ML-r2SCAN+rVV10 with HSE06 band edges gives the CrVO4-type InVO₄(011)/cubic Li₂Te(110) heterointerface a VBO (InVO₄ − Li₂Te) of -3.0 eV.

ML-r2SCAN+rVV10 with HSE06 band edges gives the cubic BP(110)/orthorhombic RbO(011) heterointerface a VBO (BP − RbO) of -0.3 eV.

ML-r2SCAN+rVV10 with HSE06 band edges predicts that P-3m1 MgBr2(0001) on P-1 HfZrO4(110) [baddeleyite (110)] has a VBO (MgBr₂ − HfZrO₄) of -1.4 eV.

ML-r2SCAN+rVV10 with HSE06 band edges predicts that the cubic RuSi(110)/cubic BaSnO₃(100) heterointerface has a VBO (RuSi − BaSnO₃) of 2.8 eV.

ML-r2SCAN+rVV10 with HSE06 band edges predicts that the cubic GaAs(111)A/HgZnTe₂(001) (P-4m2) [zincblende (100)] heterointerface has a VBO (GaAs − HgZnTe₂) of 0.2 eV.

ML-r2SCAN+rVV10 with HSE06 band edges predicts that the trigonal BaMg₂P₂(10-11)/cubic TbNiSb(100) heterointerface (remark: 4f levels left out) has a VBO (BaMg₂P₂ − TbNiSb) of -1.3 eV.

ML-r2SCAN+rVV10 with HSE06 band edges predicts that the orthorhombic Sc₂S₃(001)/trigonal Pr₂O₃(01-11) heterointerface (remark: 4f levels left out) has a VBO (Sc₂S₃ − Pr₂O₃) of 1.3 eV.

ML-r2SCAN+rVV10 with HSE06 band edges gives Fm-3m K2Te(110) on Pm-3m BaSnO3(100), fit 3 a VBO (K₂Te − BaSnO₃) of 1.9 eV.

ML-r2SCAN+rVV10 with HSE06 band edges gives P-4m2 HgCdTe2(100) [zincblende (110)] on Fm-3m PbF2(110) a VBO (HgCdTe₂ − PbF₂) of 2.9 eV.

ML-r2SCAN+rVV10 with HSE06 band edges predicts that the tetragonal BAsO₄(100)/cubic KHgF₃(100) heterointerface, fit 4 has a VBO (BAsO₄ − KHgF₃) of -3.1 eV.

ML-r2SCAN+rVV10 with HSE06 band edges gives the InSe(0001) (P6₃/mmc)/orthorhombic CsPbBr₃(010) heterointerface a VBO (InSe − CsPbBr₃) of -0.1 eV.

ML-r2SCAN+rVV10 with HSE06 band edges predicts that the eulytine-type Bi₄Ge₃O₁₂(100)/monoclinic Nb₂O₅(100) heterointerface has a VBO (Bi₄Ge₃O₁₂ − Nb₂O₅) of 0.5 eV.

ML-r2SCAN+rVV10 with HSE06 band edges predicts that the cubic ZnSe(100)/spinel ZnRh₂O₄(110) heterointerface, fit 2 has a VBO (ZnSe − ZnRh₂O₄) of 0.4 eV.

ML-r2SCAN+rVV10 with HSE06 band edges gives Fm-3m CaTe(100) on R-3m LiCoO2(10-14) a VBO (CaTe − LiCoO₂) of 1.9 eV.

ML-r2SCAN+rVV10 with HSE06 band edges predicts that the orthorhombic Sc₂Se₃(001)/monoclinic Ga₂O₃(100) heterointerface has a VBO (Sc₂Se₃ − Ga₂O₃) of 3.1 eV.

ML-r2SCAN+rVV10 with HSE06 band edges predicts that the tetragonal ZnGeP₂(110)/cubic TiNiSn(110) heterointerface, fit 2 has a VBO (ZnGeP₂ − TiNiSn) of -0.2 eV.

ML-r2SCAN+rVV10 with HSE06 band edges predicts that the cubic SrTe(100)/orthorhombic RuGa₂(001) heterointerface has a VBO (SrTe − RuGa₂) of -1.6 eV.

ML-r2SCAN+rVV10 with HSE06 band edges predicts that F-43m BAs(110) on F-43m ScAuSn(110) has a VBO (BAs − ScAuSn) of -0.6 eV.

ML-r2SCAN+rVV10 with HSE06 band edges predicts that the rhombohedral TlBiS₂(0001)/orthorhombic LaAsTe(100) heterointerface has a VBO (TlBiS₂ − LaAsTe) of -0.6 eV.

ML-r2SCAN+rVV10 with HSE06 band edges predicts that R-3m LaSb5O12(10-14) on Fm-3m PbTe(110) has a VBO (LaSb₅O₁₂ − PbTe) of -3.0 eV.

ML-r2SCAN+rVV10 with HSE06 band edges gives the hexagonal CaP(10-10)/cubic Cu₃TaS₄(110) heterointerface a VBO (CaP − Cu₃TaS₄) of 1.6 eV.

ML-r2SCAN+rVV10 with HSE06 band edges predicts that the monoclinic V₂O₅(001)/tetragonal SnO₂(101) heterointerface has a VBO (V₂O₅ − SnO₂) of -1.3 eV.

ML-r2SCAN+rVV10 with HSE06 band edges gives the cubic CsPbF₃(100)/tetragonal CuInSe₂(110) heterointerface a VBO (CsPbF₃ − CuInSe₂) of -0.7 eV.

ML-r2SCAN+rVV10 with HSE06 band edges predicts that the cubic NaF(100)/orthorhombic GeS(100) heterointerface, fit 2 has a VBO (NaF − GeS) of -3.6 eV.